Estimates, from a fitted model

For each compound: ML-estimated heat of formation [eV/atom]; ML-estimated bulk modulus [GPa]; ML-estimated average atomic volume [Å³]; ML-estimated Debye temperature [K]; ML-estimated thermal conductivity [W/(m K)]
BiDy2S3Br3: -1.6 32.1 27.1 175 0.82
VBi2: -0.04 54 24.3 147 5.5
Er5Tl3 [P63/mcm]: -0.46 62 27.2 169 3.11
InCl3: -1.4 13.4 26.5 166 1.69
NaBrO2 (sodium bromite): -0.76 24.9 16.29 236 1.72
CuKS2: -0.70 24.7 23.4 240 1.39
LaSH: -1.8 76 18.64 358 3.14
CrSeI: -0.65 20.2 26.4 195 2.91